Rough figures, taken from calculations and perturbed at random

formula	symmetry	system	functional	remark	result
polar orthorhombic HfO2	-	diffusion of interstitial Pd, neutral	approximate hybrid DFT (HSE06)	-	migration barrier Em in the [0 0 1] direction 0.94 eV
4H-SiC	P63mc	Be on Si's site next to interstitial F	approximate hybrid DFT (HSE06)	Be_Si–F_i can rearrange into a lower defect	pair binding energy (positive = bound) for (Be_Si–F_i)^0 from Be_Si^1- + F_i^1+ 2.51 eV
wurtzite AlN	P63mc	Be on Al's site next to Hf on Al's site	approximate hybrid DFT (HSE06)	-	(1+/0) level relative to the valence band maximum 0.77 eV
theta-Al2O3	-	F-vacancy pair (F_O–V_Al)	approximate hybrid DFT (HSE06)	v_Al(-3) may not be converged	pair binding energy (positive = bound) for (F_O–V_Al)^2- from F_O^1+ + V_Al^3- 3.13 eV